Estimates for ideal, clean interfaces

Within estimated r2SCAN+rVV10, Aem2 Ta3S2(010) on Fdd2 Y3Ge5(011) is found to have a work of separation of 0.8 J/m². a L12 CuAu3(110)/fcc Rh(110) junction was studied in estimated r2SCAN+rVV10, where its work of separation equals 3.6 J/m². a CsCl-type SmRh(100)/A-type Nd2O3(0001) junction was studied in estimated r2SCAN+rVV10 (remark: this method failed a lab check: work of separation), where its work of separation equals 1.7 J/m². a hexagonal V2AlC(0001)/rock-salt KF(100) junction was studied in estimated r2SCAN+rVV10 (remark: this method failed a lab check: work of separation), where its work of separation equals 0.4 J/m². Within estimated r2SCAN+rVV10, an antifluorite Na2O(110)/monoclinic Ta2O5(100) junction is found to have a work of separation of 1.2 J/m². a tetragonal CuAl2(101)/rhombohedral NaHoS2(10-14) junction was studied in estimated r2SCAN+rVV10 (remark: this method failed a lab check: work of separation), where its work of separation equals 0.9 J/m². I4/mmm Y2BiO2(103) on Pnma LaScO3(100) was studied in estimated r2SCAN+rVV10 (remark: this method failed a lab check: work of separation), where its work of separation equals 1.4 J/m². Within estimated r2SCAN+rVV10, a B2 YAg(110)/α-Ti2Se(100) junction is found to have a work of separation of 2.3 J/m². Within estimated r2SCAN+rVV10, a FeB-type ZrGe(001)/cubic CoSi2(110) junction is found to have a work of separation of 2.5 J/m². P63/mmc Zr(0001) on C2/m Pt3Si(10-1) was studied in estimated r2SCAN+rVV10, where its work of separation equals 4.9 J/m². Fm-3m Cu(100) on R-3m As(0001) was studied in estimated r2SCAN+rVV10, where its work of separation equals 1.4 J/m². Within estimated r2SCAN+rVV10, a hexagonal HfB2(0001)/orthorhombic LaRh(010) junction is found to have a work of separation of 3.1 J/m². Pt3Sn(111) on Ta-ended Ta2AlC(0001) (211 MAX structure) was studied in estimated r2SCAN+rVV10 (remark: this method has passed no lab check, and failed one on pairs that react), where its work of separation equals 4.8 J/m². Within estimated r2SCAN+rVV10, a cubic Si(110)/orthorhombic CaZrO3(100) junction is found to have a work of separation of 1.9 J/m². a cubic YZn(111)/hexagonal Zr3Al3C5(0001) junction was studied in estimated r2SCAN+rVV10, where its work of separation equals 2.2 J/m². La(111) on RuB2(210) (ruthenium diboride structure) was studied in estimated r2SCAN+rVV10 (remark: this method has passed no lab check, and failed one on pairs that react), where its work of separation equals 3 J/m². Within estimated r2SCAN+rVV10, a tetragonal AuI(001)/loellingite FeAs2(010) junction is found to have a work of separation of 0.2 J/m². Within estimated r2SCAN+rVV10, a rock-salt LiI(111)/trigonal Se(10-10) junction is found to have a work of separation of 0.3 J/m². Within estimated r2SCAN+rVV10, P63/mmc Zn(0001) on R-3m PtCoO2(0001) is found to have a work of separation of 4.6 J/m². Within estimated r2SCAN+rVV10, I222 Ag2BaSnS4(001) on Fm-3m SrCl2(110) is found to have a work of separation of 0.5 J/m². a pyrochlore Bi2Ru2O7(110)/monoclinic Hf2Te(100) junction was studied in estimated r2SCAN+rVV10, where its work of separation equals 3.5 J/m². Within estimated r2SCAN+rVV10, a rhombohedral CaCN2(11-20)/orthorhombic CaZrO3(010) junction is found to have a work of separation of 1 J/m². a hexagonal Ho(10-11)/trigonal CaMg2Bi2(0001) junction was studied in estimated r2SCAN+rVV10 (remark: this method failed a lab check: work of separation), where its work of separation equals 1.5 J/m². Im-3m Fe(110) on I4/mcm W5Si3(110) was studied in estimated r2SCAN+rVV10, where its work of separation equals 4.7 J/m².